Estimates, from a fitted model

# ML-estimated atomic volume [Å³]; ML-estimated heat of formation [eV atom⁻¹]; ML-estimated thermal conductivity [W/mK]
lithium strontium germanate is 11.79 -2.54 3.5
cubic dysprosium diantimonide (Fd-3m) is 26.9 -0.85 9
KO4Ti2 is 12.46 -3.07 2.7
K2Si12H6N18O is 11.00 -1.16 7.8
GdZnGa is 20.8 -0.59 15
ZnGeW0.7Te0.3O6 is 11.41 -1.84 2.9
InNaO6Zr2 is 12.46 -3.02 3.8
Ba2Cu2LiO12V3 is 13.25 -2.42 1.7
orthorhombic MnS6SbV (Pbcn) is 20.3 -0.61 2.1
BiCl12Cs4Ta is 32.3 -1.84 0.32
H7S2C4BrNCl is 13.38 -0.09 1.2
TeC0.18N1.82 is 19.34 0.63 2.7
monoclinic Ti7.9Zr0.1S3 (C2/m) is 15.46 -0.96 3.7
LaS9Zr5 is 21.1 -1.91 4.9
KVTe6P16O6F30 is 19.25 -2.05 1.5
SrGdFeCuO5 is 12.29 -2.47 4.2
GaLaS5Sr2 is 24.3 -2.04 1.1
MgMo3Te4 is 24.9 -0.43 2.2
K2RuN3F3O5 is 15.15 -1.10 1.1
Al4F9Na3O8P2 is 11.07 -3.28 2.8
Cr2Cu3Ge3Lu6O21 is 11.79 -2.70 2.6
Nb3SnO6 is 13.68 -2.45 4.4
SrPd2Al2 is 20.1 -0.77 37
BSe8Ta4 is 20.4 -0.87 1.8